Machine-learning estimates, not calculations

Pnma NdRhO3(100) on P-43m Cu3VSe4(110) by ML-estimated r2SCAN+rVV10 -> W<sub>sep</sub> 1.29 J m⁻²